crystal & space group & theory & remark & highest zone-center phonon [cm⁻¹] \\
\hline
cubic Rb$_{2}$KAsF$_{6}$ & Fm-3m & ML-r²SCAN & without LO-TO splitting & 494 \\
orthorhombic FrSbTeW$_{2}$O$_{12}$ & Cmmm & ML-r²SCAN & without LO-TO splitting & 964 \\
triclinic CoMnSe$_{3}$ & P1 & ML-r²SCAN & without LO-TO splitting & 265 \\
trigonal MnInPaO$_{6}$ & P312 & ML-r2SCANh & without LO-TO splitting & 729 \\
monoclinic calcium metasilicate (CaSiO$_{3}$) & P2$_{1}$/m & ML-r²SCAN & without LO-TO splitting & 1071 \\
orthorhombic CuNi(SO$_{4}$)$_{2}$ & Pmma & ML-r2SCAN+U & without LO-TO splitting & 1258 \\
Ba2NpO3N & Immm & ML-r²SCAN & without LO-TO splitting & 664 \\
Mo6Co6C & P63/mmc & ML-r²SCAN & without LO-TO splitting & 585 \\
monoclinic Pb$_{2}$SeBr$_{2}$ & C2/m & ML-HSEsol & without LO-TO splitting & 170 \\
tetragonal Sm$_{2}$MgSi$_{2}$ & P4/mbm & ML-r²SCAN & without LO-TO splitting & 353 \\
orthorhombic Mg$_{3}$As$_{2}$O$_{8}$ & Cmce & ML-r2SCAN+rVV10 & without LO-TO splitting & 908 \\
monoclinic Lu$_{3}$CaFe$_{2}$(PO$_{4}$)$_{3}$ & C2/c & ML-r2SCAN+U & without LO-TO splitting & 1057 \\
orthorhombic GaBrCl$_{2}$ & Pmc2$_{1}$ & ML-r2SCAN+rVV10 & without LO-TO splitting & 387 \\
monoclinic Ba$_{3}$Ca$_{3}$Mg$_{2}$ZnTe$_{15}$ & P2$_{1}$/c & ML-r2SCAN+rVV10 & without LO-TO splitting & 259 \\
C24H20CdN10O6 & P-1 & ML-r²SCAN & without LO-TO splitting & 3327 \\
orthorhombic BiTiVO$_{6}$ & Pna2$_{1}$ & ML-HSE & without LO-TO splitting & 948 \\
monoclinic CsYHf$_{2}$O$_{6}$ & P2/m & ML-r2SCAN+D4 & without LO-TO splitting & 762 \\
tetragonal SrMnAsF & P4/nmm & ML-r²SCAN & without LO-TO splitting & 290 \\
rhombohedral Ca$_{4}$V$_{3}$O$_{7}$ & R-3m & ML-PBEsol+U & without LO-TO splitting & 535 \\
monoclinic K$_{2}$CuMnO$_{4}$ & P2/m & ML-r2SCAN+U & without LO-TO splitting & 609 \\
orthorhombic Li$_{2}$NiCl$_{4}$ & Pnma & ML-r2SCAN+U & without LO-TO splitting & 360 \\
orthorhombic GdZnSi$_{3}$ & Cmmm & ML-r²SCAN & without LO-TO splitting & 451 \\
monoclinic BaSrMg$_{2}$Ta$_{2}$N$_{6}$ & P2/c & ML-r²SCAN & without LO-TO splitting & 875 \\
tetragonal Ba$_{2}$RuO$_{6}$ & P-4m2 & ML-r²SCAN & without LO-TO splitting & 810 \\